Estimated by a model fitted to DFT

formula  functional  remark  W_sep [J/m2]
cubic HfO2(111) deposited on orthorhombic SrCaGe(001)  ML-predicted r2SCAN+rVV10  -  0.95
cubic LaNi2(100) deposited on anti-Ruddlesden-Popper Ca4P2O(001)  ML-predicted r2SCAN+rVV10  this method failed a lab check: work of separation  1.48